## α-hafnium tungstate, Nb_Hf defect
ML-HSE06 results
remark: further charges may be stable
transition level ε(0/1−) measured from the VBM: 4.49 eV

## ZnTe/ZnS0.25Se0.75 on InP(001)
ML-HSE06 + SOC results
remark: this method failed a lab check
conduction band discontinuity ΔE_c (positive if higher in ZnS0.25Se0.75): -0.89 eV

## TmPdSn [P-62m]
ML-r2SCAN results
plasma frequency: 3.29 eV

## Sb9Te3Se4S8 [R-3]
ML-r2SCAN results
ħω_p (r²SCAN): 1.15 eV

## BMnO3 [Pnma], Va_O^0 defect, O-rich
ML-r2SCAN results
E_f: 3.85 eV

## La5IrSn2 [Pbam], (110) surface
ML-r²SCAN+rVV10 results
surface energy σ: 1.00 J m-2

## C16H12Br2O2S [P-1]
ML-HSE06 results
predicted band gap E_g: 3.91 eV

## Zr3Mn7Pb8O28 [P1]
ML-GW (G₀W₀@r²SCAN) results
predicted band gap E_g: 1.36 eV

## FeRu2Ir5 [Pbam]
ML-r2SCAN results
formation energy per atom: -0.04 eV/atom

## Co6O [P-31m]
ML-r2SCAN results
room-temperature resistivity: 22.7 μΩ-cm

## crystalline Cr3Ir on amorphous ZrO2
ML-r2SCAN results
remark: a learned potential made the glass; this method failed a lab check
effective gate work function φ_m,eff: 4.22 eV

## Y0.5La0.5InO3/KTaO3 interface, coherently strained to (001)-oriented KTaO3
an ML model of a dielectric-dependent hybrid + SOC results
remark: this method failed a lab check
conduction band discontinuity ΔE_c (positive if higher in KTaO3): -1.31 eV

## Rb2Dy6ThHf3O18 [P21/m]
ML-r²SCAN+rVV10 results
remark: 4f levels left out
predicted band gap E_g: 4.21 eV

## Si0.46875Ge0.53125/In0.25Al0.75As on In0.125Al0.875As(001)
ML-HSE06 + SOC results
remark: this method failed a lab check
valence band discontinuity ΔE_v (positive if higher in Si0.46875Ge0.53125): 0.65 eV

## non-crystalline Ti0.46Si0.43Zr0.11O2
ML-r²SCAN+rVV10 results
remark: a learned potential made the glass
modulus of elasticity in tension: 83 GPa

## non-crystalline B–C–N–H (48 at.% B, 8 at.% C, 39 at.% N and 5 at.% H, 2.583 g/cc)
ML-r²SCAN+rVV10 results
remark: a learned potential made the glass
modulus of elasticity in tension: 303 GPa